ML-HSE06 + spin-orbit coupling predicts that the junction between In0.75Ga0.25As0.8125Sb0.1875 and InGaSb (In fraction 0.0625) grown on InAs(001) (remark: this method failed a lab check) has an Ec(second layer) - Ec(first layer) of 0.79 eV.
ML-HSE06 + spin-orbit coupling gives the junction between GaAsSb (Sb fraction 0.4375) and Al0.25Ga0.75As0.8125Sb0.1875 grown on GaAs(001) (remark: this method failed a lab check) an Ec(second layer) - Ec(first layer) of 0.06 eV.